ML estimates for real and hypothetical materials (not first-principles results).

Q: What does ML-r²SCAN+rVV10 give for Mg3ZnTe4 in P1 (temperature: 300)?
A: The κL (avg., isotopically pure, 300 K, r2SCAN-BTE) is 9 W/mK.

Q: What does ML-DFT (r2SCAN) give for glassy Si0.83Ca0.11B0.06O0.28N1.053 (remark: a learned potential made the glass)?
A: The static relative permittivity is 9.

Task: estimate the ML-r²SCAN+rVV10 result for glassy 47.1Y2O3-30.9MgO-22.1SiO2 (mol%) (remark: a learned potential made the glass).
Answer: tensile modulus 111 GPa

Task: estimate the ML-DFT (r2SCAN) result for a neutral P vacancy in Lu2Fe12P7 in P-6 (P-rich).
Answer: E_f 2.8 eV

Q: What does ML-r²SCAN+U give for V and Li on each other's sites in NaLi2VO4 in I-42m (charge: 0)?
A: The close anti-site pair energy is 4.0 eV.

Task: estimate the ML-DFT (r2SCAN) result for Gd2H4Se in R-3m.
Answer: effective hole mass 0.31 m0

Task: estimate the ML-DFT (r2SCAN) result for GaP(110) with a VPt2 overlayer.
Answer: interface energy 0.8 J/m2

Q: What does ML-r²SCAN+U give for Co2GaF7 in P21/c?
A: The conduction-band effective mass is 8 m0.

Q: What does ML-r²SCAN with HSE06 band edges give for an oxygen vacancy in Ga3CoO6 in P2_1/m (at the allowed chemical potentials that minimize its formation energy) (remark: further charges may be stable)?
A: The formation energy with the Fermi level at midgap is 1.1 eV.

Task: estimate the ML-DFT (r2SCAN) result for the (0001) surface of AlHf2O3 in P63/mmc.
Answer: E_surf 1.3 J/m2

Task: estimate the ML-r²SCAN+rVV10 result for Ga5Na3Te14 in P23.
Answer: ΔEf -0.5 eV/atom

Task: estimate the ML-DFT (r2SCAN) result for glassy B34H38Co28 (ρ = 2.489 g/cm³) (remark: a learned potential made the glass).
Answer: static relative permittivity 14

Task: estimate the ML-r²SCAN+rVV10 result for Zr(0001) [P6_3/mmc] on top of BiOF(001) [P4/nmm] (remark: this method failed a lab check).
Answer: W_sep 2.6 J/m2

Task: estimate the ML-r²SCAN+U result for CoMnCsF6 in Imma.
Answer: compression modulus 58 GPa

Q: What does ML-DFT (r2SCAN) give for Al4Pt5Si2 in P-3m1?
A: The ΔEf is -0.9 eV/atom.

Task: estimate the ML-DFT (r2SCAN) result for glassy Si0.84Y0.16O1.646N0.183 (remark: a learned potential made the glass).
Answer: energy of formation (E_form) -2.8 eV/atom